Estimates, from a fitted model

For each compound: ML-estimated bulk modulus [GPa]; ML-estimated Youngs modulus [GPa]; ML-estimated modulus of rigidity [GPa]; ML-estimated volume per atom [Å^3]
Sm0.98La0.02H2, 73 116 46.9 13.1
Ba2ZnSe3O9, 40 54 20.9 16.6
Al2.01SiO4.43F1.46H0.54, 150 245 100 9.4
ZrRuSb, 150 158 60 19.6
Ta5SiB2, 260 411 170 13.8
Bi0.97Ge0.03, 36 35.0 12.2 33
Si3H5, 12 25.0 10.2 14.8
Si0.9Sb0.1, 80 129 53 21
BaSr3Ni4O12, 100 104 39.6 12.3
Mg0.44Al0.56B2, 160 298 127 8.9
SrNb2P2O11, 65 119 48.9 13.4
PrGePb (No. 109), 62 70 26.8 26
BaN, 32 43.7 17.3 25
Zn0.8Fe0.2Se, 60 68 25.3 23
Ti2CrC, 170 235 94 12.5
NdSi4Ge, 90 117 47.6 19.8
P2O, 16 35.3 15.0 19.5
Cr6Cu3SnS14, 90 94 37.1 17.6
SrIrF6, 42 56 21.9 13.4
Er1.2Mn0.8O3, 160 185 72 12.4
FeMn0.4Zn0.056Co1.344O4, 190 180 68 10.0
I-43d Gd3In3Sb4, 59 79 32.1 27
TiGa0.15C0.85, 200 352 147 11.3
OsAg2.78Ge1.22 (No. 139), 140 113 41.5 16.2
SrCo2Ga9, 80 118 46.9 17.4
Ca40Ti10Fe40Co10, 55 63 24.6 21
Sr1.77La0.23MnO4, 130 175 72 13.1
Fe0.15Cr0.85, 180 277 111 12.0
Ba2MgAs2, 37 52 20.9 32
LaPdBi, 76 87 32.4 27
Sm1.79Bi0.21Ir2O7, 200 185 70 12.5
Y2LuO2F5, 120 162 63 13.0